Estimates for ideal, clean interfaces

## BaAg5(0001) on a SrSn2As2(0001) substrate
surrogate r2SCAN+rVV10 results
work of separation: 0.9 J/m²